Machine-learning estimates, not calculations

We ran estimated HSE06 on a complex of P substituting for Ge and Cl substituting for O in α-quartz germanium dioxide and found that its association energy for Cl_O⁰ + P_Ge¹⁺ ⇌ (Cl_O-P_Ge)¹⁺ (isolated defects minus complex) is 0.24 eV.

When a complex of P substituting for O and Ga substituting for O in zinc oxide is calculated with ML-predicted HSE06, the association energy for EF at the CBM (isolated defects minus complex) is 0.29 eV.

We ran ML-estimated HSE06 on a complex of a vanadium interstitial and substitutional Ga in silicon and found that its association energy for Ga_Si¹⁻ + vanadium_i¹⁺ ⇌ (Ga_Si-vanadium_i)⁰ (isolated defects minus complex) is 0.66 eV.

We ran ML-HSE06 on a complex of a vacant Y site and Sn substituting for Y in cubic yttrium oxide (Ia-3) and found that its association energy for EF at midgap (isolated defects minus complex) is 1.07 eV.

When a complex of a vacant Ti site and Ca substituting for Sr in antiferrodistortive strontium titanate is calculated with ML-HSE06, the association energy for neutral pair from neutral constituents (isolated defects minus complex) is -0.04 eV.

We ran ML-estimated HSE06 on a vacancy of O next to interstitial Ni in rutile TiO2 (P42/mnm) and found that its association energy for neutral pair from neutral constituents (isolated defects minus complex) is 0.58 eV.

We ran ML-HSE06 on Al on Sc's site next to P on O's site in cubic Sc2O3 (Ia-3) and found that its association energy for Al_Sc⁰ + P_O¹⁻ ⇌ (Al_Sc-P_O)¹⁻ (isolated defects minus complex) is 0.87 eV.

When a complex of S substituting for C and B substituting for C in 3C-silicon carbide (F-43m) is calculated with surrogate HSE06, the association energy for B_C¹⁻ + S_C²⁺ ⇌ (B_C-S_C)¹⁺ (isolated defects minus complex) is 0.95 eV.

When a complex of a K interstitial and a vacant N site in gallium nitride is calculated with ML-predicted HSE06, the association energy for Va_N¹⁺ + K_i¹⁺ ⇌ (Va_N-K_i)²⁺ (isolated defects minus complex) is -0.05 eV.

We ran estimated HSE06 on interstitial Li next to interstitial Na in Si2N2O (Cmc21) and found that its association energy for neutral pair from neutral constituents (isolated defects minus complex) is 3.11 eV.

We ran estimated HSE06 on Se on S's site next to Si on S's site in 2H-MoS2 (P63/mmc) and found that its association energy for EF at the VBM (isolated defects minus complex) is 0.07 eV.

We ran estimated HSE06 on a complex of N substituting for P and C substituting for Ga in gallium phosphide and found that its association energy for EF at the VBM (isolated defects minus complex) is 0.14 eV.

We ran estimated HSE06 on Cu on Sn's site next to interstitial Li in rutile SnO2 (P42/mnm) and found that its association energy for Cu_Sn³⁻ + Li_i¹⁺ ⇌ (Cu_Sn-Li_i)²⁻ (isolated defects minus complex) is 2.14 eV.

When a complex of a vacant Si site and B substituting for Si in low quartz (silica) is calculated with ML-estimated HSE06, the association energy for B_Si¹⁻ + Va_Si⁴⁻ ⇌ (B_Si-Va_Si)⁵⁻ (isolated defects minus complex) is -2.08 eV.

When a complex of Mn substituting for La and C substituting for La in A-type lanthanum oxide is calculated with estimated HSE06, the association energy for C_La⁵⁻ + Mn_La²⁻ ⇌ (C_La-Mn_La)⁷⁻ (isolated defects minus complex) is -0.42 eV.

We ran ML-HSE06 on a complex of a Ni interstitial and N substituting for O in monoclinic zirconia (P21/c) and found that its association energy for neutral pair from neutral constituents (isolated defects minus complex) is 2.37 eV.

We ran surrogate HSE06 on a complex of Hf substituting for Al and Be substituting for Al in alpha-alumina and found that its association energy for Be_Al¹⁻ + Hf_Al¹⁺ ⇌ (Be_Al-Hf_Al)⁰ (isolated defects minus complex) is 0.83 eV.

We ran estimated HSE06 on a complex of a vacant O site and Lu substituting for Hf in ferroelectric orthorhombic hafnium oxide and found that its association energy for Lu_Hf¹⁻ + Va_O¹⁺ ⇌ (Lu_Hf-Va_O)⁰ (isolated defects minus complex) is 0.51 eV.

When a complex of a F interstitial and an As antisite on the B site in cubic boron arsenide is calculated with surrogate HSE06, the association energy for As_B²⁺ + F_i¹⁻ ⇌ (As_B-F_i)¹⁺ (isolated defects minus complex) is 1.34 eV.

We ran ML-HSE06 on a complex of P substituting for N and I substituting for N in c-boron nitride and found that its association energy for I_N⁰ + P_N⁰ ⇌ (I_N-P_N)⁰ (isolated defects minus complex) is 0.25 eV.

When a complex of a Cl interstitial and substitutional Si in germanium is calculated with surrogate HSE06, the association energy for Si_Ge⁰ + Cl_i⁰ ⇌ (Si_Ge-Cl_i)⁰ (isolated defects minus complex) is 0.22 eV.

When a complex of Nb substituting for Sn and Na substituting for Sn in tetragonal tin monoxide is calculated with estimated HSE06, the association energy for Na_Sn¹⁻ + Nb_Sn¹⁺ ⇌ (Na_Sn-Nb_Sn)⁰ (isolated defects minus complex) is 0.31 eV.

We ran ML-HSE06 on La on Hf's site next to Re on Zr's site in HfZrO4 (Pc) (an ordered alloy) and found that its association energy for Fermi level at the host's own trapped hole's level (isolated defects minus complex) is -0.02 eV.

When P on O's site next to Sc on Ce's site in ceria (CeO2) (Fm-3m) is calculated with ML-predicted HSE06, the association energy for P_O⁵⁺ + Sc_Ce¹⁻ ⇌ (P_O-Sc_Ce)⁴⁺ (isolated defects minus complex) is 2.01 eV.